In place of calculations or measurements, all entries below give a machine-learned model's estimate of what the named method would yield. Some random noise has been added.

The binding energy of the complex (neutral defects, positive means attraction) obtained with surrogate HSE06 hybrid DFT for S on Ge's site next to interstitial Li in zinc-blende SiGe (F-43m, an ordered alloy) is 0.48 eV.
The surrogate HSE06 hybrid DFT prediction for the attachment energy (one extra neutral interstitial joining a neutral cluster, positive if bound) of the complex formed when the Co interstitial joins the GaV cluster in Ge (germanium) is about 3.4 eV.
Surrogate HSE06 hybrid DFT complex binding energy for neutral defects (isolated defects minus complex) for a pair made of H incorporated on the Si sublattice and an interstitial Ta atom in zincblende Si0.5Ge0.5 (an ordered alloy): about 2.7 eV.
The entry for nickel at an interstitial site neighboring chromium at an interstitial site in zinc-blende SiGe (F4̄3m, an ordered alloy) records the surrogate HSE06 hybrid DFT pair binding energy (isolated defects minus complex) for neutral pair from neutral constituents as 0.9 eV.
With exchange and correlation described by surrogate HSE06 hybrid DFT, the total neutral-cluster binding energy for the vacancy-dopant cluster As2Si2V in Ge is about 3.1 eV.
Applied to an interstitial Pd atom attached to the vacancy-dopant cluster InV in diamond-cubic Ge, surrogate HSE06 hybrid DFT gives the interstitial binding energy (relative to the existing neutral cluster and a distant neutral interstitial, positive if bound) as 2.44 eV.
Estimated interstitial detachment energy (cost of moving the added interstitial far from the cluster, all species neutral) for one C atom in an interstitial position attached to the dopant-decorated vacancy Zn2V in diamond-cubic Ge (Fd-3m, no. 227) (surrogate HSE06 hybrid DFT): 4.5 eV.
Using surrogate HSE06 hybrid DFT, we find that the interstitial detachment energy (cost of moving the added interstitial far from the cluster, all species neutral) for a single Zn interstitial held at a vacancy decorated with four N on adjacent substitutional sites in α-germanium is about 2.1 eV.
In the case of V$_{Si}$-W$_{Ge}$ in zincblende SiGe (F-43m, cubic, an ordered alloy), the binding energy E$_b$ (positive means attraction) for neutral pair from neutral constituents from surrogate HSE06 hybrid DFT is about 1.8 eV.
[surrogate HSE06 hybrid DFT] The association energy for neutral defects (isolated defects minus complex) for Pt on Si's site next to interstitial Al in diamond cubic Si (Fd-3m) is 2.5 eV.
